Estimates from a network trained on simulations for materials that may not exist.

Calculations on substitutional tungsten on the niobium site (W_{Nb}) in NbSe2Cl2 [P-1, triclinic] with an ML model of the study of a defect (r2SCAN+rVV10, against HSE06's band edges) (remark: further charges may be stable) yield a defect's formation energy in mid-gap, under the growth that favours it of 1.1 eV.

Calculations on Mn on Hf's site in MgHfN2 [I41/amd] (in the growth that favours it most) with ML-r2SCAN with HSE06 band edges (remark: further charges may be stable) yield a formation energy with Fermi level in mid gap of 1.4 eV.

With an ML model of the study of a defect (r2SCAN, against HSE06's band edges), we obtain for substitutional tungsten on the tantalum site (W_{Ta}) in Cu3TaSe2Te2 [Cmm2, orthorhombic] (remark: further charges may be stable) a defect's formation energy in mid-gap, under the growth that favours it of 0.7 eV.

Calculations on substitutional nitrogen on the tellurium site (N_{Te}) in LuCuZnTe3 [R3m, rhombohedral] with an ML model of the study of a defect (r2SCAN, against HSE06's band edges) (remark: further charges may be stable) yield a defect's formation energy in mid-gap, under the growth that favours it of 1.3 eV.

With ML-r2SCAN+rVV10 with HSE06 band edges, we obtain for Cl on O's site in PbO [P4/nmm] (in the growth that favours it most) (remark: further charges may be stable) a formation energy with Fermi level in mid gap of 1.5 eV.

With ML-r2SCAN with HSE06 band edges, we obtain for La on Ba's site in BaSO4 [Pnma] (in the growth that favours it most) (remark: further charges may be stable) a formation energy with Fermi level in mid gap of 0.7 eV.

Calculations on interstitial oxygen (O_{i}) in Ca3Mg9W4O24 [P2_1/c, monoclinic] (at the allowed chemical potentials that minimize its formation energy) with ML-r2SCAN with HSE06 band edges (remark: further charges may be stable) yield a formation energy with Fermi level in mid gap of 2.8 eV.

Calculations on substitutional silicon on the gallium site (Si_{Ga}) in Ga7AlAs8 [F-43m, cubic] with an ML model of the study of a defect (r2SCAN, against HSE06's band edges) (remark: further charges may be stable) yield a defect's formation energy in mid-gap, under the growth that favours it of 0.3 eV.

With an ML model of the study of a defect (r2SCAN, against HSE06's band edges), we obtain for silicon at an interstitial site (Si_{i}) in Cd5ZnO6 [C2/m, monoclinic] (remark: further charges may be stable) a defect's formation energy in mid-gap, under the growth that favours it of -1.4 eV.

With an ML model of the study of a defect (r2SCAN+rVV10, against HSE06's band edges), we obtain for Al on C's site in MgC20N2F28 [P-1] (remark: further charges may be stable) a defect's formation energy in mid-gap, under the growth that favours it of 5.3 eV.

Calculations on interstitial H in SiO2 [P212121] with an ML model of the study of a defect (r2SCAN, against HSE06's band edges) (remark: further charges may be stable) yield a defect's formation energy in mid-gap, under the growth that favours it of 1.8 eV.

With ML-r2SCAN+rVV10 with HSE06 band edges, we obtain for hydrogen at an interstitial site (H_{i}) in Cu3NbTe4 [P-43m, cubic] (at the allowed chemical potentials that minimize its formation energy) (remark: further charges may be stable) a formation energy with Fermi level in mid gap of 1.9 eV.

Calculations on a radium monovacancy (V_{Ra}) in AgRa2GaSe4 [I-42m, tetragonal] (at the allowed chemical potentials that minimize its formation energy) with ML-r2SCAN with HSE06 band edges (remark: further charges may be stable) yield a formation energy with Fermi level in mid gap of 0.2 eV.

With ML-r2SCAN+rVV10 with HSE06 band edges, we obtain for Ti on Al's site in BaAl2S4 [P-43m] (in the growth that favours it most) (remark: further charges may be stable) a formation energy with Fermi level in mid gap of 0.8 eV.

With ML-r2SCAN+rVV10 with HSE06 band edges, we obtain for a Tm-for-Si substitution in NaAgSiF6 [Pna21, no. 33] (at the chemical potential limit most favorable to the defect) (remark: further charges may be stable) a formation energy with Fermi level in mid gap of 0.9 eV.

Calculations on silver at an interstitial site (Ag_{i}) in HfZrO4 [P2_1, monoclinic] with an ML model of the study of a defect (r2SCAN, against HSE06's band edges) (remark: further charges may be stable) yield a defect's formation energy in mid-gap, under the growth that favours it of 5.6 eV.

Calculations on N on S's site in MgS [F-43m] (in the growth that favours it most) with ML-r2SCAN with HSE06 band edges (remark: further charges may be stable) yield a formation energy with Fermi level in mid gap of 1.7 eV.

With ML-r2SCAN with HSE06 band edges, we obtain for substitutional tin on the gallium site (Sn_{Ga}) in GaAlO3 [R32, rhombohedral] (at the allowed chemical potentials that minimize its formation energy) (remark: further charges may be stable) a formation energy with Fermi level in mid gap of 0.5 eV.

Calculations on hydrogen at an interstitial site (H_{i}) in AlTaO4 [C2/m, monoclinic] with an ML model of the study of a defect (r2SCAN, against HSE06's band edges, with one trapped carrier's self-interaction removed) (remark: further charges may be stable) yield a defect's formation energy in mid-gap, under the growth that favours it of 0.4 eV.

With ML-r2SCAN+rVV10 with HSE06 band edges, we obtain for substitutional oxygen on the antimony site (O_{Sb}) in CdZnSb4 [P4_1, tetragonal] (at the allowed chemical potentials that minimize its formation energy) (remark: further charges may be stable) a formation energy with Fermi level in mid gap of 2.3 eV.

Calculations on an oxygen monovacancy (V_{O}) in Nd12SiO20 [I23, cubic] (at the allowed chemical potentials that minimize its formation energy) with ML-r2SCAN with HSE06 band edges (remark: further charges may be stable) yield a formation energy with Fermi level in mid gap of -1.5 eV.

Calculations on copper at an interstitial site (Cu_{i}) in MgCdAs4 [Pc, monoclinic] with an ML model of the study of a defect (r2SCAN+rVV10, against HSE06's band edges) (remark: further charges may be stable) yield a defect's formation energy in mid-gap, under the growth that favours it of 1.0 eV.

With ML-r2SCAN with HSE06 band edges, we obtain for substitutional tin on the bismuth site (Sn_{Bi}) in Bi2Si4O11 [C2/c, monoclinic] (at the allowed chemical potentials that minimize its formation energy) (remark: further charges may be stable) a formation energy with Fermi level in mid gap of 1.5 eV.

With ML-r2SCAN with HSE06 band edges, we obtain for an oxygen monovacancy (V_{O}) in BaCa(CO3)2 [R-3c, rhombohedral] (at the allowed chemical potentials that minimize its formation energy) (remark: further charges may be stable) a formation energy with Fermi level in mid gap of 2.1 eV.

Calculations on substitutional indium on the silicon site (In_{Si}) in MgCdSi2P4 [I-4, tetragonal] with an ML model of the study of a defect (r2SCAN, against HSE06's band edges) (remark: further charges may be stable) yield a defect's formation energy in mid-gap, under the growth that favours it of 0.8 eV.

With ML-r2SCAN+rVV10 with HSE06 band edges, we obtain for a zinc-on-magnesium antisite defect (Zn_{Mg}) in MgZnTe2 [Cm, monoclinic] (at the allowed chemical potentials that minimize its formation energy) (remark: further charges may be stable) a formation energy with Fermi level in mid gap of 0.0 eV.

With an ML model of the study of a defect (r2SCAN, against HSE06's band edges), we obtain for substitutional gallium on the sulfur site (Ga_{S}) in Sc2S3 [Fddd, orthorhombic] (remark: further charges may be stable) a defect's formation energy in mid-gap, under the growth that favours it of 1.6 eV.

With ML-r2SCAN with HSE06 band edges, we obtain for an yttrium monovacancy (V_{Y}) in YTlSe2 [C2/m, monoclinic] (at the allowed chemical potentials that minimize its formation energy) (remark: further charges may be stable) a formation energy with Fermi level in mid gap of -0.4 eV.

Calculations on Li on Pb's site in PbS [Fm-3m] (in the growth that favours it most) with ML-r2SCAN+rVV10 with HSE06 band edges (remark: further charges may be stable) yield a formation energy with Fermi level in mid gap of -0.2 eV.

With ML-r2SCAN with HSE06 band edges, we obtain for Co on Li's site in Li2W2O7 [P-1] (in the growth that favours it most) (remark: further charges may be stable) a formation energy with Fermi level in mid gap of -0.1 eV.

With an ML model of the study of a defect (r2SCAN+rVV10, against HSE06's band edges), we obtain for cerium at an interstitial site (Ce_{i}) in Bi2S3 [Pnma, orthorhombic] (remark: further charges may be stable) a defect's formation energy in mid-gap, under the growth that favours it of 1.1 eV.

With ML-r2SCAN+rVV10 with HSE06 band edges, we obtain for interstitial Si in Pb6SiO8 [P31c] (in the growth that favours it most) (remark: further charges may be stable) a formation energy with Fermi level in mid gap of 3.7 eV.